Surrogate-model predictions

We ran ML-r2SCAN+rVV10 on SrPd$_2$(111) grown on BiTaO$_4$(010) (remark: this method failed a lab check: work of separation) and found that its work of separation is 2.58 J/m².
When P63/mmc GaSe(0001) on R-3m RbErO2(10-14) is calculated with ML-r2SCAN+rVV10, the work of separation is 0.32 J/m².
We ran ML-r2SCAN+rVV10 on Ag2BaSnSe4(001) (I222) covered by GeO2(01-11) (P3121) and found that its work of separation is 1 J/m².
When Ir(001) on a Ta$_2$Si(112) (CuAl2 structure) substrate is calculated with ML-r2SCAN+rVV10 (remark: this method has passed no lab check, and failed one on pairs that react), the work of separation is 5.62 J/m².
We ran ML-r2SCAN+rVV10 on Cr$_3$C$_2$(100) grown on Cu$_2$CdSnS$_4$(001) (remark: this method failed a lab check: work of separation) and found that its work of separation is 2.57 J/m².
When Ni$_3$Si(110) grown on W$_5$Si$_3$(110) is calculated with ML-r2SCAN+rVV10, the work of separation is 5.55 J/m².
We ran ML-r2SCAN+rVV10 on Bi$_2$Ir$_2$O$_7$(111) grown on A15 W(111) and found that its work of separation is 4.67 J/m².
We ran ML-r2SCAN+rVV10 on ScRh$_3$(100) grown on BaO(100) (remark: this method failed a lab check: work of separation) and found that its work of separation is 1.88 J/m².